Q: What does ML-r2SCAN+U shifted to the HSE06 gap give for Co2F8GaNa (C2/m, #12)?
A: The estimated offset of the absorption onset above the band gap is 0.859 eV.

Q: What does ML-r2SCAN meta-GGA give for Ag2CdGeS3Se (Cm, #8)?
A: The maximum thin-film energy harvesting figure of merit is 1.49 GPa.